{"formula": "InxGa1−xAs (x = 0.125)/CdS1−xTex (x = 0.125), strained to InP (001)", "xc": "ML-HSE06+SOC", "remark": "this method failed a lab check", "E_c(CdS0.875Te0.125) - E_c(In0.125Ga0.875As) [eV]": -0.05}